These calculated values have been blurred a little, so none is exact

hafnia (Pca21, orthorhombic), H_{i}–V_{Hf} complex by approximate hybrid DFT (HSE06) (remark: v_Hf(-4) may not be converged; v_Hf can rearrange into a lower defect) => pair binding energy for (V_{Hf}–H_{i})^-3 formed from V_{Hf}^-4 + H_{i}^+1 (positive = bound) 2.06 eV
zinc-blende Si0.5Ge0.5 (F-43m, cubic), F_{i}–P_{Si} complex, modeled as an ordered alloy by approximate hybrid DFT (HSE06) (remark: P_Si(+1) can rearrange into a lower defect; F_i can rearrange into a lower defect) => pair binding energy for (P_{Si}–F_{i})^0 formed from P_{Si}^+1 + F_{i}^-1 (positive = bound) 0.48 eV
bromellite (beryllium oxide), V_{Be}–F_{O} complex by approximate hybrid DFT (HSE06) => charge-state transition level (+1/0) under the CBM 8.45 eV
orthorhombic disilicon dinitride oxide, migration of the hydrogen interstitial, charge state +1 by approximate hybrid DFT (HSE06) => E_mig along [0 0 1] 1.75 eV
quartz-type germania, N_{O}–Al_{Ge} complex by approximate hybrid DFT (HSE06) => pair binding energy for E_F at midgap (positive = bound) 0.42 eV
Sc2O3 (Ia-3), Cl migration by the interstitial mechanism, bixbyite, charge +1 by approximate DFT (r2SCAN) => 3D migration barrier 1.36 eV
β-silicon nitride, migration of the carbon interstitial, charge state -2 by approximate DFT (r2SCAN) => E_mig along [0 0 1] 1.7 eV
zinc-blende GaAs (F-43m), Ga on As's site next to a vacancy of As by approximate hybrid DFT (HSE06) (remark: Ga_As–v_As can rearrange into a lower defect) => charge-state transition level (+2/+1) referenced to the VBM 0.18 eV
alpha-quartz SiO2 (P3221), Hf on Si's site next to Mg on Si's site by approximate hybrid DFT (HSE06) => pair binding energy for (Hf_{Si}–Mg_{Si})^-2 formed from Hf_{Si}^0 + Mg_{Si}^-2 (positive = bound) 0.02 eV
zinc-blende InP (F-43m), O on P's site next to interstitial H by approximate hybrid DFT (HSE06) => pair binding energy for (O_{P}–H_{i})^+2 formed from O_{P}^+1 + H_{i}^+1 (positive = bound) 0.62 eV
MgO (Fm-3m), Ge migration by the interstitial mechanism, rock-salt, charge 0 by approximate DFT (r2SCAN) => (1 1 1) in-plane migration barrier 0.58 eV
ordered Hf0.5Zr0.5O2 (Pc, monoclinic), Si_{Hf}–Mg_{Hf} complex, modeled as an ordered alloy by approximate hybrid DFT (HSE06) (remark: the host may rearrange around Mg_Hf–Si_Hf(0); the host may rearrange around Mg_Hf(0)) => pair binding energy for neutral defects (positive = bound) 1.92 eV
silicon, Zn_{Si}–Bi_{Si} complex by approximate hybrid DFT (HSE06) => pair binding energy for (Bi_{Si}–Zn_{Si})^-1 formed from Bi_{Si}^+1 + Zn_{Si}^-2 (positive = bound) 1.56 eV
zinc-blende ZnS (F-43m), vacancy of Zn next to a vacancy of Zn by approximate hybrid DFT (HSE06) (remark: v_Zn–v_Zn(0) can rearrange into a lower defect; v_Zn–v_Zn can rearrange into a lower defect) => pair binding energy for neutral defects (positive = bound) 1.39 eV
bulk 2H-tungsten disulfide, migration of the magnesium interstitial, charge state +2 by approximate DFT (r2SCAN) => (0 0 1) in-plane migration barrier 0.63 eV
4H-silicon carbide (P63mc, hexagonal), Ge_{Si}–Ga_{Si} complex by approximate hybrid DFT (HSE06) => pair binding energy for E_F at midgap (positive = bound) -0.11 eV